amorphous Si42Ta33Co25 oxide | ML-r2SCAN+rVV10 (remark: a learned potential made the glass) | density: 4.77 g/cm³
amorphous silicon boron calcium aluminum oxide (B/(Si+B+Ca+Al) = 0.28, Ca/(Si+B+Ca+Al) = 0.26, Al/(Si+B+Ca+Al) = 0.16) | ML-r2SCAN+rVV10 (remark: a learned potential made the glass) | density: 2.56 g/cm³
amorphous Zn51As26Al23 oxide | ML-r2SCAN+rVV10 (remark: a learned potential made the glass) | density: 4.63 g/cm³
amorphous yttrium gallium silicon oxide (Ga/(Y+Ga+Si) = 0.4, Si/(Y+Ga+Si) = 0.18) | ML-r2SCAN+rVV10 (remark: a learned potential made the glass) | density: 4.69 g/cm³